Properties predicted by machine learning for possibly hypothetical materials:

When amorphous Si87Sb13 oxide is calculated with ML-r2SCAN meta-GGA (remark: a learned potential made the glass), the total dielectric constant (electronic + ionic) is 4.52.

When melt-quenched amorphous La34.4Zr4.7O60.9 is calculated with ML-r2SCAN meta-GGA (remark: a learned potential made the glass), the total dielectric constant (electronic + ionic) is 26.7.

When melt-quenched amorphous Hf30.2In3.7O66 is calculated with ML-r2SCAN meta-GGA (remark: a learned potential made the glass), the total dielectric constant (electronic + ionic) is 18.9.

When melt-quenched amorphous BiGeSeS (atomic ratio Bi:Ge:Se:S = 16:36:38:10) is calculated with ML-r2SCAN meta-GGA (remark: a learned potential made the glass), the total dielectric constant (electronic + ionic) is 22.0.

We ran ML-r2SCAN meta-GGA on melt-quenched amorphous Si16.3Sn13Ti4O66.7 (remark: a learned potential made the glass) and found that its total dielectric constant (electronic + ionic) is 8.3.

When melt-quenched amorphous Ta15.5Sr8.8Hf8.4Si1O66.3 is calculated with ML-r2SCAN meta-GGA (remark: a learned potential made the glass), the total dielectric constant (electronic + ionic) is 15.8.

When melt-quenched amorphous Ge22.7Zr10.7O66.7 is calculated with ML-r2SCAN meta-GGA (remark: a learned potential made the glass), the total dielectric constant (electronic + ionic) is 10.2.

When melt-quenched amorphous Hf28.1Ti3Ta2O67 is calculated with ML-r2SCAN meta-GGA (remark: a learned potential made the glass), the total dielectric constant (electronic + ionic) is 19.9.

We ran ML-r2SCAN meta-GGA on melt-quenched amorphous Si29.9La10.5O28N31.6 (remark: a learned potential made the glass) and found that its total dielectric constant (electronic + ionic) is 12.4.

When amorphous As55Ga23Zn16In6 oxide is calculated with ML-r2SCAN meta-GGA (remark: a learned potential made the glass), the total dielectric constant (electronic + ionic) is 9.7.

We ran ML-r2SCAN meta-GGA on melt-quenched amorphous AsSbTe (atomic ratio As:Sb:Te = 33:23:44) (remark: a learned potential made the glass) and found that its total dielectric constant (electronic + ionic) is 35.0.

We ran ML-r2SCAN meta-GGA on amorphous Bi70Ta13Ga12Y5 oxide (remark: a learned potential made the glass) and found that its total dielectric constant (electronic + ionic) is 25.0.